Provenance: each value below was estimated by a machine-learned model emulating the named method, and none was calculated or measured. Some random noise has been added.

Property: association energy (energy released on pairing, with all species neutral); system: a single Zr adatom and the Nb adatom side by side in monolayer MoTe2; ML-HSE06 value: -0.1 eV.
Result for one Fe atom adsorbed on the sheet and one Zr atom adsorbed on the sheet in adjacent positions in the monolayer MoTe2 lattice, ML-HSE06 level, defect-pair binding energy (all species neutral, positive for attraction): about 1.2 eV.
The ML-HSE06 number for the pair stabilization energy (energy saved by combining two neutral defects into a neutral complex) of the first-neighbour pair formed by H at an interstitial site and the Te_S substitutional defect in ZnS (F-43m) is 0.66 eV.
Question: For a single O interstitial and the Na_i defect in adjacent positions in the GaSb lattice, what is the neutral-pair binding energy in ML-HSE06? Answer: 0.8 eV.
Within the ML-HSE06 approximation, the pair dissociation energy (energy needed to split the neutral pair into isolated neutral defects) for a pair of adjacent defects in CdTe (F-43m) comprising substitutional Sc on the Cd site and one Br atom in place of a host Te atom takes the value 0.14 eV.
Property: binding energy (energy released when two neutral defects form a neutral pair); system: the 1NN complex of Ni substituting for La with the Mg-on-La substitution in La2O3 (P-3m1); ML-HSE06 value: about 0.3 eV.
For the neutral-pair binding energy of an extra Mo atom between lattice sites in the first coordination shell of one H atom in an interstitial position in bixbyite Y2O3, ML-HSE06 yields 2.2 eV.
Here the neutral complex binding energy for Bi at a site normally held by Mo next to an adsorbed Cl atom in monolayer MoTe2 is given by ML-HSE06 as 1.22 eV.
The binding energy (separated minus paired, all defects neutral) obtained with ML-HSE06 for substitutional Sc on the W site immediately neighbouring the Zn interstitial in WS2 (P63/mmc) is 2.2 eV.
In ML-HSE06, the association energy (energy released on pairing, with all species neutral) associated with Si on the O sublattice and a single Cu atom replacing Ce in adjacent positions in the CeO2 lattice is 4.43 eV.
For a system consisting of interstitial Hf in the first coordination shell of one Na atom in place of a host Hf atom in polar orthorhombic HfO2 (remark: all defects neutral), the ML-HSE06 pairwise binding energy is 8.24 eV.
If ML-HSE06 is used for Se substituting for S and Cu occupying one W site in adjacent positions in the WS2 (P63/mmc) lattice, the resulting neutral binding energy (referenced to the two isolated neutral defects, positive if pairing is favoured) is 0.0 eV.
Going by ML-HSE06, the association energy (energy released on pairing, with all species neutral) for interstitial Al directly beside C occupying one N site in wurtzite GaN should be about 3.88 eV.
In ML-HSE06, the binding energy (neutral pair relative to its separate neutral parts, positive if bound) associated with the nearest-neighbour configuration of Co substituting for Al and the Pd_i defect in Al2O3 (C2/m) is 1.0 eV.
